Estimates from a network trained on simulations for real and hypothetical materials:

Compound & Symmetry & System & Theory & Remark & Result \\
\hline
CaS (100) deposited on BaHfN$_2$ (001), fit 2 & - & - & ML-r2SCAN+rVV10 with HSE06 band edges & - & barrier height for holes going from CaS to BaHfN$_2$ -1.3 eV \\
BaNdMn$_2$O$_5$ & P4/mmm & - & ML-r2SCAN+U & 4f levels left out & predicted energy band gap 0.0 eV \\
Ti$_5$Zn$_2$Al & P4/mmm & (110) face & ML-r2SCAN meta-GGA & - & work function φ 3.9 eV \\
Hg$_4$InGa$_7$Te$_{16}$ & P$\bar{1}$ & - & ML-HSE06 hybrid DFT & - & predicted energy band gap 1.3 eV \\
K$_2$BaO$_2$ & R$\bar{3}$m & Ba vacancy migration, ion charge: 2, path: the easiest & ML-HSE06 on a learned potential's paths & - & migration energy 1.2 eV \\
Sr$_2$ZnAsP & Cmc2$_1$ & (100) face, from the bulk band edges & ML-r2SCAN+rVV10 & - & E$_{vac}$ − E$_{VBM}$ 3.6 eV \\
a-ZnSb (atomic ratio Zn:Sb = 19:81) & - & - & ML-r2SCAN+rVV10 & a learned potential made the glass & Young's modulus of elasticity 37 GPa \\
KTlCr$_2$O$_8$ & P$\bar{3}$ & Cr-on-Tl antisite defect, at the defect's most favorable μ limit & ML-r2SCAN with HSE06 band edges & further charges may be stable & defect formation energy at mid-gap 0.2 eV \\
CsTl$_2$LaBr$_6$ & R3 & - & ML-r2SCAN+rVV10 & - & electron effective mass m* 19 m_0 \\
BaO$_2$ (001) deposited on CuInS$_2$ (101) & - & - & ML-r2SCAN+rVV10 with HSE06 band edges & - & barrier height for holes going from BaO$_2$ to CuInS$_2$ -0.7 eV \\
MnCoSi/GaP (001) interface & - & - & ML-r2SCAN meta-GGA & - & interfacial energy 2.3 J/m2 \\
Ac2MgMoO6 & P21 & - & ML-r2SCAN meta-GGA & - & enthalpy of formation -3.1 eV per atom \\
ordered Ga$_{1.5}$Al$_{0.5}$O$_3$ & P$\bar{1}$ & N atom occupying an O lattice site, at the defect's most favorable μ limit & ML-r2SCAN with HSE06 band edges & further charges may be stable & defect formation energy at mid-gap 2.5 eV \\
Na$_2$SnTeS$_2$ & P1 & - & ML-HSE06 hybrid DFT & - & predicted energy band gap 2.5 eV \\
Y$_2$ReZn$_6$ & Pbam & - & ML-r2SCAN meta-GGA & - & bulk modulus K 95 GPa \\
RhSnCuGe2 & I4/mmm & - & ML-r2SCAN meta-GGA & - & predicted energy band gap 0.0 eV \\
Th3Al6Fe5Pd3Rh3 & Fmm2 & (103) surface & ML-r2SCAN meta-GGA & - & surface formation energy 1.7 J/m2 \\
Nb impurity in Ti at T = 900 K & - & - & ML-r2SCAN meta-GGA & - & ΔG$_{seg}$ at grain boundaries -0.3 eV \\
Y$_2$Rh$_3$Sn$_5$ & Cmc2$_1$ & - & ML-r2SCAN meta-GGA & - & resistivity ρ at 300 K 44 μΩ-cm \\
junction between β-Ga$_{1.5}$Al$_{0.5}$O$_3$ and β-Ga$_{0.75}$Al$_{1.25}$O$_3$, (001) orientation, at the in-plane lattice constant of β-Ga$_2$O$_3$ & - & - & an ML model of a dielectric-dependent hybrid with spin–orbit coupling & this method failed a lab check & barrier height for electrons going from β-Al$_{0.5}$Ga$_{1.5}$O$_3$ to β-Al$_{1.25}$Ga$_{0.75}$O$_3$ 0.7 eV \\
double-layer Re$_3$Se$_4$Cl & - & - & ML-r2SCAN+rVV10 & this method failed a lab check & ideal work of separation 0.34 J/m2 \\
NiGe/GaN (10$\bar{1}$0) interface & - & - & ML-r2SCAN with HSE06 band edges & this method failed a lab check & electron barrier height 1.0 eV \\
I4/mmm Ba2ZrO4(001) on I-42d CuInS2(101) & - & - & ML-r2SCAN+rVV10 & this method failed a lab check & work of separation W$_{sep}$ 0.6 J/m2 \\
Sr$_2$SbF & Cmce & (100) face, from the bulk band edges & ML-r2SCAN meta-GGA & - & E$_{vac}$ − E$_{VBM}$ 2.8 eV \\
ZnFeIrO$_4$ & Pnma & - & ML-r2SCAN+U & - & predicted energy band gap 0.7 eV \\
IrP$_3$ (iridium triphosphide) & Im$\bar{3}$ & Se atom occupying a P lattice site & ML-HSE06 hybrid DFT & further charges may be stable & trap level E$_t$ − E$_v$ (+/0) 0.1 eV \\
ZnNi$_{28}$In$_8$Ga$_3$C$_8$ & Pm & - & ML-revTPSS & - & enthalpy of formation -0.1 eV per atom \\
ScAuSn (110)/TaRuSb (110) interface & - & - & ML-r2SCAN+rVV10 & this method failed a lab check & work of separation W$_{sep}$ 3.2 J/m2 \\
La$_3$AgGeS$_7$ & P6$_3$ & - & ML-r2SCAN meta-GGA & without LO-TO splitting & top zone-centre optical mode 416 cm^-1 \\
amorphous Ta85Nb15 oxide & - & - & ML-r2SCAN+rVV10 & a learned potential made the glass & formation energy -3.0 eV per atom \\
Sc$_5$TiRu$_6$ & Immm & Sc and Ti on each other's sites, charge: 0 & ML-r2SCAN meta-GGA & - & swap energy ΔE$_{swap}$ for two nearby atoms 0.0 eV \\
Hf$_2$Te$_7$ & P2$_1$/m & - & ML-r2SCAN+D4 & - & predicted energy band gap 0.0 eV \\